Machine-learning estimates, not calculations

Q: What does ML-predicted HSE06 give for the first-neighbour pair formed by As substituting for B and a single N atom replacing B in bulk hexagonal BN?
A: The binding energy evaluated at the valence band's top is -1.54 eV.

Task: estimate the ML-predicted HSE06 result for an extra H atom between lattice sites adjacent to Cl at an interstitial site in orthorhombic Si2N2O.
Answer: complex binding energy, Cl_i(+1) + H_i(+1) → Cl_i–H_i(+2) -0.34 eV

Task: estimate the estimated HSE06 result for Nb at a site normally held by Hf as a nearest neighbour of Sr at a site normally held by Hf in HfO2 (Pca21).
Answer: binding energy with pair and constituents neutral 2.98 eV

Task: estimate the ML-estimated HSE06 result for the 1NN complex of substitutional Ga on the Al site with Te on the O sublattice in α-Al2O3.
Answer: binding energy (positive if they attract) (Ga_Al(0) + Te_O(+1) → Ga_Al–Te_O(+1)) 0.4 eV

Task: estimate the estimated HSE06 result for Mo on In's site next to Ta on In's site in c-In2O3.
Answer: Fermi-level-dependent binding energy at the host's own trapped hole's level -1.78 eV

Q: What does ML-estimated HSE06 give for a complex of a vacancy on the Al site and a C_i interstitial in wurtzite AlN?
A: The binding energy for E_F pinned at mid-gap is 4.87 eV.

Task: estimate the surrogate HSE06 result for molybdenum at a tungsten site paired with silicon in place of one tungsten atom in bulk 2H-WS2.
Answer: binding energy (positive if they attract) (Mo_W(0) + Si_W(-1) → Mo_W–Si_W(-1)) -0.13 eV

Task: estimate the ML-HSE06 result for the K_Zn-N_Se pair in zinc-blende ZnSe (F-43m).
Answer: binding energy at E_F = the conduction band's bottom -0.07 eV

Q: What does ML-HSE06 give for the Y-on-Zr substitution and Fe substituting for Hf on neighbouring sites in HfZrO4 (Pc) (an ordered alloy)?
A: The binding energy for all-neutral constituents is 0.57 eV.

Q: What does ML-estimated HSE06 give for a single Al atom replacing Ga and Hf at a site normally held by Ga on neighbouring sites in zinc-blende GaP?
A: The fixed-charge binding energy for Al_Ga(0) + Hf_Ga(+1) → Al_Ga–Hf_Ga(+1) is 0.01 eV.

Task: estimate the surrogate HSE06 result for the nearest-neighbour pair of one Ca atom in place of a host Ga atom and Ga on the N sublattice in wurtzite GaN (P63mc).
Answer: binding energy (positive if they attract) (Fermi level at the conduction band's bottom) -0.73 eV

Task: estimate the ML-predicted HSE06 result for a chromium interstitial next to interstitial nickel in silicon.
Answer: binding energy (positive if they attract) (Cr_i(+1) + Ni_i(0) → Cr_i–Ni_i(+1)) 0.22 eV

Q: What does ML-HSE06 give for the K_i-Si_i pair in α-quartz SiO2?
A: The pair binding energy at total charge +3 is -1.55 eV.

Task: estimate the ML-predicted HSE06 result for niobium substituting for zinc next to a Si_Zn substitution in wurtzite ZnO.
Answer: binding energy of the pair in charge state +4 -1.62 eV

Task: estimate the estimated HSE06 result for Be on the In site paired with Cl on the P site in zinc-blende InP.
Answer: binding energy for E_F pinned at mid-gap 0.95 eV

Task: estimate the ML-HSE06 result for a nearest-neighbor pair of Be replacing a Si atom and Al in place of one Si atom in beta-Si3N4 (P63/m).
Answer: binding energy (positive if they attract) (Fermi level at the valence band's top) 0.68 eV

Task: estimate the ML-predicted HSE06 result for substitutional ruthenium on the carbon sublattice next to sulfur in place of one carbon atom in 4H-SiC.
Answer: binding energy (positive if they attract) (Fermi level at mid-gap) -0.4 eV

Q: What does ML-estimated HSE06 give for substitutional Zn on the Ge site as a nearest neighbour of a single Li atom replacing Ge in α-quartz GeO2 (P3121)?
A: The binding energy (positive if they attract) (Fermi level at the conduction band's bottom) is -2.82 eV.

Task: estimate the surrogate HSE06 result for Sc on Zr's site next to interstitial O in monoclinic ZrO2 (P21/c).
Answer: fixed-charge binding energy (q = -3) -0.22 eV

Q: What does ML-HSE06 give for one O atom in an interstitial position with one C atom in an interstitial position as its nearest neighbour in hexagonal La2O3 (P-3m1)?
A: The binding energy (positive if they attract) (between neutral defects) is 2.84 eV.

Task: estimate the surrogate HSE06 result for Li in place of one Mg atom beside In replacing a Mg atom in MgO (Fm-3m).
Answer: binding energy of the complex formed via In_Mg(+1) + Li_Mg(-1) → In_Mg–Li_Mg(0) 0.46 eV

Q: What does ML-estimated HSE06 give for the 1NN complex of C at an interstitial site with an interstitial Ni atom in diamond?
A: The binding energy of the 0 complex is 3.05 eV.

Task: estimate the ML-HSE06 result for a La_Ga substitution paired with a H_i interstitial in zinc-blende GaAs.
Answer: complex binding energy, La_Ga(0) + H_i(+1) → La_Ga–H_i(+1) 0.36 eV

Task: estimate the ML-predicted HSE06 result for Al on Ti's site next to P on Ti's site in anatase TiO2.
Answer: neutral binding energy 3.24 eV